A neutral zirconium monovacancy in Zr2Cr4Si5 (Ibam) (Zr-rich regime) was studied in ML-r²SCAN, where its defect formation energy equals 3.2 eV.

Within ML-HSE06, germanium at the oxygen position in silicon dioxide (C2221) (remark: further charges may be stable) is found to have a transition level ε(-/0) measured from the VBM of 5.8 eV.